Estimated by a model fitted to DFT

{"compound": "GeO2 (100) (rutile type) covered by Pt (111)", "method": "estimated r2SCAN+rVV10", "remark": "this method failed a lab check: a work of adhesion's change between two substrates", "work of separation [J/m²]": 0.51}
{"compound": "cubic Yb (110) on top of tetragonal MoO2 (001)", "method": "estimated r2SCAN+rVV10", "work of separation [J/m²]": 2.09}
{"compound": "tetragonal NbTe4 (100) on top of rhombohedral Sr2NBr (0001)", "method": "estimated r2SCAN+rVV10", "remark": "this method failed a lab check: work of separation", "work of separation [J/m²]": 0.21}
{"compound": "tetragonal Ni2B (101) on top of cubic CaS (100)", "method": "estimated r2SCAN+rVV10", "remark": "this method failed a lab check: work of separation", "work of separation [J/m²]": 1.45}
{"compound": "Fm-3m TaC(100) on I-42m Cu2CdSnTe4(103)", "method": "estimated r2SCAN+rVV10", "remark": "this method failed a lab check: work of separation", "work of separation [J/m²]": 0.89}
{"compound": "tetragonal TiGa3 (112) on top of cubic KBr (100)", "method": "estimated r2SCAN+rVV10", "remark": "this method failed a lab check: work of separation", "work of separation [J/m²]": 0.31}
{"compound": "hexagonal Co (0001) on top of hexagonal TaSi2 (10-10)", "method": "estimated r2SCAN+rVV10", "work of separation [J/m²]": 4.12}
{"compound": "V(110) on Y-ended YB2(0001) (aluminium diboride structure)", "method": "estimated r2SCAN+rVV10", "remark": "this method has passed no lab check, and failed one on pairs that react", "work of separation [J/m²]": 3}
{"compound": "orthorhombic CuTe (001) on top of CrSi2-type NbGe2 (10-10)", "method": "estimated r2SCAN+rVV10", "work of separation [J/m²]": 1.18}
{"compound": "Fm-3m K2O(111) on F-43m BeTe(111)B", "method": "estimated r2SCAN+rVV10", "work of separation [J/m²]": 1.29}
{"compound": "orthorhombic Sr2Nb2O7 (010) on top of cubic BaSnO3 (110)", "method": "estimated r2SCAN+rVV10", "work of separation [J/m²]": 1.16}
{"compound": "orthorhombic TiSi (001) on top of hexagonal Hf (10-10)", "method": "estimated r2SCAN+rVV10", "work of separation [J/m²]": 3.58}
{"compound": "cubic HfO2 (111) on top of tetragonal MgF2 (100)", "method": "estimated r2SCAN+rVV10", "work of separation [J/m²]": 1.31}
{"compound": "trigonal MgCl2 (0001) on top of trigonal Hf2N2S (0001)", "method": "estimated r2SCAN+rVV10", "work of separation [J/m²]": 0.33}
{"compound": "Fm-3m LaS(100) on P63/mmc InGaO3(11-20)", "method": "estimated r2SCAN+rVV10", "remark": "this method failed a lab check: work of separation", "work of separation [J/m²]": 2.54}
{"compound": "Pnma Ru2Si(010) on Fd-3m Ca2Nb2O7(110)", "method": "estimated r2SCAN+rVV10", "remark": "this method failed a lab check: work of separation", "work of separation [J/m²]": 1.01}
{"compound": "D019 Ti3Al (0001) on top of tetragonal NdOBr (001)", "method": "estimated r2SCAN+rVV10", "remark": "this method failed a lab check: work of separation", "work of separation [J/m²]": 0.59}
{"compound": "CsCl-type ErMg (111) on top of hexagonal BN (0001)", "method": "estimated r2SCAN+rVV10", "remark": "this method failed a lab check: work of separation", "work of separation [J/m²]": 0.68}
{"compound": "hexagonal NiAs (10-10) on top of trigonal Ti3O (0001)", "method": "estimated r2SCAN+rVV10", "work of separation [J/m²]": 3.72}
{"compound": "Cmcm FeAl6(100) on Cmcm NaAlF4(010)", "method": "estimated r2SCAN+rVV10", "remark": "this method failed a lab check: work of separation", "work of separation [J/m²]": 0.39}
{"compound": "tetragonal TaTe4 (100) on top of cubic HfN (100)", "method": "estimated r2SCAN+rVV10", "work of separation [J/m²]": 1.16}
{"compound": "tetragonal FeNi (101) on top of cubic Laves phase HfMo2 (110)", "method": "estimated r2SCAN+rVV10", "work of separation [J/m²]": 4.2}
{"compound": "hexagonal Pt2Si3 (0001) on top of cubic Ge (100)", "method": "estimated r2SCAN+rVV10", "remark": "this method failed a lab check: work of separation", "work of separation [J/m²]": 2.17}
{"compound": "rhombohedral Ba2NF (01-12) on top of orthorhombic Ca3SiO (110)", "method": "estimated r2SCAN+rVV10", "work of separation [J/m²]": 1.13}
{"compound": "CrB-type VB (101) covered by Ca (111)", "method": "estimated r2SCAN+rVV10", "remark": "this method has passed no lab check, and failed one on pairs that react", "work of separation [J/m²]": 2.39}
{"compound": "orthorhombic Y4C5 (010) on top of monoclinic ZrSe3 (001)", "method": "estimated r2SCAN+rVV10", "remark": "this method failed a lab check: work of separation", "work of separation [J/m²]": 1.93}
{"compound": "Pm-3m KMgF3(100) on F-43m AlP(100)", "method": "estimated r2SCAN+rVV10", "work of separation [J/m²]": 0.99}
{"compound": "Pm-3m CoAl(110) on P63/mmc ScTe(10-13)", "method": "estimated r2SCAN+rVV10", "work of separation [J/m²]": 2.36}
{"compound": "cubic BaSnO3 (100) on top of rhombohedral Ge4As2Te7 (0001)", "method": "estimated r2SCAN+rVV10", "work of separation [J/m²]": 0.51}
{"compound": "C49 HfGe2 (001) on top of tetragonal CaMoO4 (001)", "method": "estimated r2SCAN+rVV10", "remark": "this method failed a lab check: work of separation", "work of separation [J/m²]": 1.03}
{"compound": "Fe2P-type Pd2Si (11-21) on top of tetragonal TiAl3 (101)", "method": "estimated r2SCAN+rVV10", "work of separation [J/m²]": 3.59}
{"compound": "β-BiF3 (101) on top of hexagonal Li3P (0001)", "method": "estimated r2SCAN+rVV10", "work of separation [J/m²]": 1.42}